Estimated by a model fitted to DFT

| compound | symmetry | system | theory | result |
|---|---|---|---|---|
| cubic In₂O₃ | - | Zr-Li pair (Zr_In–Liᵢ) | ML-hybrid DFT (HSE06) | binding energy (positive if they attract) (Zr_In(+1) + Li_i(+1) → Zr_In–Li_i(+2)) -0.35 eV |
| 2H-MoS₂ | P6₃/mmc | K-Nb pair (K_Mo–Nb_Mo) | ML-hybrid DFT (HSE06) | binding energy (positive if they attract) (Fermi level at the valence band's top) 0.68 eV |
| cubic diamond (C) | - | B-Ti pair (B_C–Ti_C) | surrogate hybrid DFT (HSE06) | binding energy (positive if they attract) (B_C(-1) + Ti_C(0) → B_C–Ti_C(-1)) -0.91 eV |
| GaInO₄Zn | P2/m | Zn-vacancy pair (Zn_Ga–V_Zn), ordered arrangement of the alloy atoms | estimated hybrid DFT (HSE06) | binding energy (positive if they attract) (Zn_Ga(-1) + v_Zn(-2) → Zn_Ga–v_Zn(-3)) -0.69 eV |
| 2H-S₂W | P6₃/mmc | defect pair of Sc at the W position and a vanadium interstitial | ML-estimated hybrid DFT (HSE06) | binding energy (positive if they attract) (Sc_W(-2) + vanadium_i(+2) → Sc_W–vanadium_i(0)) 2.21 eV |
| HfZrO4 | Pc | In on Hf's site next to Y on Hf's site, an ordered alloy | ML-hybrid DFT (HSE06) | binding energy (positive if they attract) (In_Hf(-1) + Y_Hf(-1) → In_Hf–Y_Hf(-2)) -0.15 eV |
| h-BN | - | C-Ca pair (C_N–Ca_B) | estimated hybrid DFT (HSE06) | binding energy (positive if they attract) (between neutral defects) 1.41 eV |
| 4H-CSi | P6₃mc | Au-Cl pair (Au_C–Cl_C) | ML-hybrid DFT (HSE06) | binding energy (positive if they attract) (Au_C(-2) + Cl_C(0) → Au_C–Cl_C(-2)) 1.87 eV |
| sphalerite TeZn | - | complex formed by Li in an interstitial position and a B-on-Zn substitution | ML-estimated hybrid DFT (HSE06) | binding energy (positive if they attract) (Fermi level at the valence band's top) -0.28 eV |
| HfO2 | Pca21 | Al on Hf's site next to Lu on Hf's site | ML-hybrid DFT (HSE06) | binding energy (positive if they attract) (between neutral defects) 1.26 eV |
| beta-N₄Si₃ | P6₃/m | Ba-O pair (Ba_Si–O_N) | surrogate hybrid DFT (HSE06) | binding energy (positive if they attract) (Fermi level at mid-gap) 3.25 eV |
| rhombohedral AlLaO₃ | R3̄c | W-Al pair (W_La–Alᵢ) | ML-predicted hybrid DFT (HSE06) | binding energy (positive if they attract) (W_La(0) + Al_i(+1) → W_La–Al_i(+1)) 2.82 eV |
| HfO₄Si | I4₁/amd | Fe-O pair (Fe_Hf–Oᵢ) | estimated hybrid DFT (HSE06) | binding energy (positive if they attract) (Fe_Hf(0) + O_i(0) → Fe_Hf–O_i(0)) 0.94 eV |
| CuAu-I ordered InGaAs2 | P-4m2 | Te on As's site next to interstitial Ni, an ordered alloy | estimated hybrid DFT (HSE06) | binding energy (positive if they attract) (between neutral defects) 0.07 eV |
| GaP | - | Ca-Cr pair (Ca_Ga–Crᵢ) | ML-estimated hybrid DFT (HSE06) | binding energy (positive if they attract) (Ca_Ga(-1) + Cr_i(+2) → Ca_Ga–Cr_i(+1)) 1.08 eV |
| anatase TiO2 | I41/amd | B on Ti's site next to Nb on Ti's site | ML-predicted hybrid DFT (HSE06) | binding energy (positive if they attract) (between neutral defects) 2.95 eV |
| α-Al₂O₃ | - | Nb-Mn pair (Nb_Al–Mnᵢ) | surrogate hybrid DFT (HSE06) | binding energy (positive if they attract) (Nb_Al(-2) + Mn_i(-1) → Nb_Al–Mn_i(-3)) 1.05 eV |
| Ge | - | In-Zn pair (In_Ge–Zn_Ge) | surrogate hybrid DFT (HSE06) | binding energy (positive if they attract) (In_Ge(-1) + Zn_Ge(-2) + 2 h⁺ → In_Ge–Zn_Ge(-1)) 0.06 eV |
| GaN | - | Hf-Zr pair (Hf_Ga–Zr_Ga) | ML-hybrid DFT (HSE06) | binding energy (positive if they attract) (Hf_Ga(+1) + Zr_Ga(+1) → Hf_Ga–Zr_Ga(+2)) -0.38 eV |
| InP | - | Sc-vacancy pair (Sc_In–V_In) | surrogate hybrid DFT (HSE06) | binding energy (positive if they attract) (Fermi level at mid-gap) 0.09 eV |
| AlN | - | Ge-W pair (Ge_Al–W_Al) | ML-predicted hybrid DFT (HSE06) | binding energy (positive if they attract) (Ge_Al(+1) + W_Al(-1) → Ge_Al–W_Al(0)) 0.76 eV |
| diamond cubic Si | Fd-3m | Ge on Si's site next to interstitial Mn | surrogate hybrid DFT (HSE06) | binding energy (positive if they attract) (Ge_Si(0) + Mn_i(+1) → Ge_Si–Mn_i(+1)) 0.05 eV |
| α-quartz O₂Si | - | Cu-Hf pair (Cu_Si–Hf_Si) | surrogate hybrid DFT (HSE06) | binding energy (positive if they attract) (between neutral defects) 0.79 eV |
| α-OSn | - | Mg-F pair (Mg_Sn–Fᵢ) | ML-estimated hybrid DFT (HSE06) | binding energy (positive if they attract) (Fermi level at the valence band's top) 0.38 eV |